Task: estimate the ML-r2SCAN result for AgAlGe2 (Pmn21).
Answer: estimated energy gap 0.00 eV

Task: estimate the ML-r2SCAN, from the Fermi surface result for Zr2Nb4Ga5Ge9 (Pm-3m).
Answer: mean plasma energy ħω_p 4.69 eV

Task: estimate the ML-RPBE result for a (101) slab of KC3O4N3 (C2/m).
Answer: RPBE-calculated hydrogen adsorption energy ΔE_H* -0.24 eV

Q: What does ML-r2SCAN give for PbIn2O5 (Cmcm)?
A: The ΔEf is -1.45 eV per atom.

Task: estimate the ML-r2SCAN+rVV10 with HSE06 band edges result for a germanium substitutional on vanadium (Ge_V) in V2O3(TeO3)2 (P21/c) (at the allowed chemical potentials that minimize its formation energy) (remark: further charges may be stable).
Answer: midgap formation energy 1.75 eV

Task: estimate the ML-r2SCAN+rVV10 result for the MnAs2Te4 homobilayer (remark: this method failed a lab check).
Answer: work of separation 0.332 J m⁻²

Q: What does an ML model of a dielectric-dependent hybrid+SOC give for the junction between lanthanum scandate and barium stannate, coherently strained to (001)-oriented BaSn0.5Ti0.5O3 (remark: this method failed a lab check)?
A: The conduction band discontinuity ΔEc (positive if higher in BaSnO3) is -3.44 eV.

Q: What does ML-r2SCAN+rVV10 give for amorphous Ta79Mo21 oxynitride with 39% N (remark: a learned potential made the glass)?
A: The formation energy relative to the pure elements is -2.21 eV per atom.

Q: What does ML-r2SCAN give for La3Sn7 on top of zinc telluride (110)?
A: The interfacial energy is -0.27 J m⁻².

Q: What does ML-r2SCAN give for MgCuSnF8 (Pmma)?
A: The conduction-band effective mass is 12.8 m_0.

Q: What does ML-r2SCAN+rVV10 give for Fddd TiGe2(001) on I41/amd CaCrO4(110) (remark: this method failed a lab check)?
A: The work of separation is 1.42 J m⁻².

Task: estimate the ML-r2SCAN result for a (001) slab of Sr2ZnIn3P4 (P-1).
Answer: surface energy γ 0.60 J m⁻²